Values estimated by a neural network for possibly hypothetical materials

Within ML-HSE06, substitutional Al on the Mg site in Mg$_2$CdSe$_3$ in Cc (remark: further charges may be stable) is found to have a (0/+1) CTL above the VBM of 2.88 eV.
An Au vacancy in SrYAuS$_3$ in Cmcm was studied in ML-HSE06 (remark: further charges may be stable), where its (0/+1) CTL above the VBM equals 0.20 eV.
Within ML-r2SCAN+rVV10 with HSE06 band edges, Te on the Ga site in Ga$_2$SnTe in I$\bar{4}$2d (remark: further charges may be stable) is found to have a (0/+1) CTL above the VBM of 0.13 eV.
A N monovacancy in triclinic C4H5AgN4S2 in P-1 was studied in ML-r2SCAN with HSE06 band edges (remark: further charges may be stable), where its (0/+1) CTL above the VBM equals 1.68 eV.
Substitutional Ga on the B site in Ba$_2$Ca(BO$_3$)$_2$ in C2/m was studied in ML-r2SCAN with HSE06 band edges (remark: further charges may be stable), where its (0/+1) CTL above the VBM equals 1.05 eV.
Within ML-HSE06, substitutional Ho on the Sr site in SrCaSn in Pnma (remark: further charges may be stable; 4f levels left out) is found to have a (0/+1) CTL above the VBM of 0.69 eV.
Within ML-r2SCAN with HSE06 band edges, As on the N site in Mg$_2$AsN$_3$ in P$\bar{3}$ (remark: further charges may be stable) is found to have a (0/+1) CTL above the VBM of 1.20 eV.
Within ML-r2SCAN with HSE06 band edges, S on the Te site in La$_2$Te$_2$S in P$\bar{3}$m1 (remark: further charges may be stable) is found to have a (0/+1) CTL above the VBM of 0.01 eV.
Within ML-HSE06, an O vacancy in Na$_8$MnTeO$_9$ in Amm2 (remark: further charges may be stable) is found to have a (0/+1) CTL above the VBM of 1.55 eV.
Within ML-r2SCAN with HSE06 band edges, substitutional O on the P site in PtSi$_3$P$_2$ in P1 (remark: further charges may be stable) is found to have a (0/+1) CTL above the VBM of 0.59 eV.
Substitutional vanadium on the Ge site in CdGeN$_2$ in Pna2$_1$ was studied in ML-HSE06 (remark: further charges may be stable), where its (0/+1) CTL above the VBM equals 1.93 eV.
Ce on Ag's site in AgZn3GaS5 in P1 was studied in ML-r2SCAN with HSE06 band edges (remark: further charges may be stable), where its (0/+1) CTL above the VBM equals 2.64 eV.
Within ML-DD-RSH-CAM, substitutional Au on the Al site in GaAlAs$_2$ in R3m (remark: further charges may be stable) is found to have a (0/+1) CTL above the VBM of 0.15 eV.
Substitutional Ta on the In site in In$_2$Ti$_2$Se$_7$ in C2/m was studied in ML-r2SCAN with HSE06 band edges (remark: further charges may be stable), where its (0/+1) CTL above the VBM equals 0.99 eV.
Within ML-r2SCAN with HSE06 band edges, a F vacancy in RbKCl$_2$F$_2$ in P2$_1$ (remark: further charges may be stable) is found to have a (0/+1) CTL above the VBM of 1.91 eV.
Substitutional Mn on the Zn site in Zn$_2$Ti$_3$O$_8$ in P4$_3$32 was studied in ML-HSE06 (remark: further charges may be stable), where its (0/+1) CTL above the VBM equals 2.29 eV.